Estimated by a model fitted to DFT

baddeleyite-type HfO2, vacancy–Be defect pair (v(Hf)–Be(i)) by estimated HSE06 → binding energy (positive if they attract) (v_Hf(-2) + Be_i(+2) → v_Hf–Be_i(0)) 3.52 eV
4H-SiC (P63mc), B on Si's site next to F on C's site by ML-predicted HSE06 → binding energy (positive if they attract) (between neutral defects) 4.21 eV
wurtzite GaN, F–N defect pair (F(i)–N(i)) by surrogate HSE06 → binding energy (positive if they attract) (between neutral defects) 2.4 eV
zinc-blende AsGa (F-43m, no. 216), Ge–Zn defect pair (Ge(Ga)–Zn(Ga)) by ML-predicted HSE06 → binding energy (positive if they attract) (Fermi level at the conduction band's bottom) 0.29 eV
sapphire (Al2O3), Ca–Fe defect pair (Ca(Al)–Fe(Al)) by ML-HSE06 → binding energy (positive if they attract) (Ca_Al(0) + Fe_Al(+1) → Ca_Al–Fe_Al(+1)) 0.87 eV
beta-N4Si3, Al–Se defect pair (Al(Si)–Se(N)) by ML-HSE06 → binding energy (positive if they attract) (Fermi level at mid-gap) 0.78 eV
Si-I, F interstitial paired with the vanadium interstitial by ML-predicted HSE06 → binding energy (positive if they attract) (F_i(-1) + vanadium_i(+1) → F_i–vanadium_i(0)) 1.31 eV
h-BN, B–La defect pair (B(N)–La(B)) by ML-estimated HSE06 → binding energy (positive if they attract) (between neutral defects) 1.84 eV